Surrogate-model predictions

{"compound": "Ga(010) on a PbWO4(101) substrate", "method": "ML-r2SCAN+rVV10", "remark": "this method failed a lab check: a work of adhesion's change between two substrates", "work of separation [J/m²]": 0.51}
{"compound": "Re(0001) [P63/mmc] on top of W(111) [Im-3m]", "method": "ML-r2SCAN+rVV10", "work of separation [J/m²]": 5.14}
{"compound": "TaC(100) [Fm-3m] on top of SiGe(110) [F-43m]", "method": "ML-r2SCAN+rVV10", "remark": "this method failed a lab check: work of separation", "work of separation [J/m²]": 1.53}
{"compound": "RuAl(111) [Pm-3m] on top of Sr3GaN3(0001) [P63/m]", "method": "ML-r2SCAN+rVV10", "remark": "this method failed a lab check: work of separation", "work of separation [J/m²]": 2.88}
{"compound": "Fddd TiGe2(010) on I-42d AgInSe2(110)", "method": "ML-r2SCAN+rVV10", "remark": "this method failed a lab check: work of separation", "work of separation [J/m²]": 0.97}
{"compound": "P6222 NbSi2(10-11) on P-3m1 PtTe2(0001)", "method": "ML-r2SCAN+rVV10", "work of separation [J/m²]": 1.2}
{"compound": "ScAl3(110) [Pm-3m] on top of Hf3Ge2(110) [P4/mbm]", "method": "ML-r2SCAN+rVV10", "work of separation [J/m²]": 3.29}
{"compound": "Pt2Si(112) [I4/mmm] on top of Mg2NF(001) [I41/amd]", "method": "ML-r2SCAN+rVV10", "remark": "this method failed a lab check: work of separation", "work of separation [J/m²]": 1.32}
{"compound": "Fm-3m TiC(100) on P4/nmm BiOI(001)", "method": "ML-r2SCAN+rVV10", "remark": "this method failed a lab check: work of separation", "work of separation [J/m²]": 0.29}
{"compound": "VNi3(101) [I4/mmm] on top of AgScSe2(0001) [P-3m1]", "method": "ML-r2SCAN+rVV10", "remark": "this method failed a lab check: work of separation", "work of separation [J/m²]": 2.18}
{"compound": "Ce(111) on a baddeleyite-type HfO2(111) substrate", "method": "ML-r2SCAN+rVV10", "remark": "this method failed a lab check: a work of adhesion's change between two substrates", "work of separation [J/m²]": 1.85}
{"compound": "P6/mmm TaB2(0001) on P63/mmc RhTe(10-10)", "method": "ML-r2SCAN+rVV10", "work of separation [J/m²]": 3.57}
{"compound": "Al(111) [Fm-3m] on top of W(100) [Pm-3n]", "method": "ML-r2SCAN+rVV10", "work of separation [J/m²]": 4.36}
{"compound": "Cd(0001) on a TiSi(110) substrate", "method": "ML-r2SCAN+rVV10", "remark": "this method has passed no lab check, and failed one on pairs that react", "work of separation [J/m²]": 1.43}
{"compound": "TiAl3(001) [I4/mmm] on top of HfSiS(001) [P4/nmm]", "method": "ML-r2SCAN+rVV10", "work of separation [J/m²]": 1.46}
{"compound": "CoAl(110) [Pm-3m] on top of Ge(111) [Fd-3m]", "method": "ML-r2SCAN+rVV10", "remark": "this method failed a lab check: work of separation", "work of separation [J/m²]": 2.41}
{"compound": "PbSe(111) [Fm-3m] on top of GaSb(111)A [F-43m]", "method": "ML-r2SCAN+rVV10", "work of separation [J/m²]": 0.7}
{"compound": "YbHg(110) [Pm-3m] on top of CdZnTe2(100) [P-4m2] [zincblende (110)]", "method": "ML-r2SCAN+rVV10", "remark": "this method failed a lab check: work of separation", "work of separation [J/m²]": 1.25}
{"compound": "W2B(101) [I4/mcm] on top of Nb2AlC(0001) [P63/mmc]", "method": "ML-r2SCAN+rVV10", "work of separation [J/m²]": 5.7}
{"compound": "Y2BiO2(001) [I4/mmm] on top of WC(10-10) [P-6m2]", "method": "ML-r2SCAN+rVV10", "work of separation [J/m²]": 3.37}
{"compound": "CuSe2(010) [Pnnm] on top of Zr5Te6(11-20) [P-3m1]", "method": "ML-r2SCAN+rVV10", "work of separation [J/m²]": 1.51}
{"compound": "NdN(100) [Fm-3m] on top of CaWO4(001) [I41/a]", "method": "ML-r2SCAN+rVV10", "work of separation [J/m²]": 1.13}
{"compound": "Nb3Au(111) [Pm-3n] on top of TaO2(100) [P42/mnm]", "method": "ML-r2SCAN+rVV10", "work of separation [J/m²]": 2.49}
{"compound": "V6Si5(011) [Ibam] on top of Ti3B4(001) [Immm]", "method": "ML-r2SCAN+rVV10", "work of separation [J/m²]": 3.61}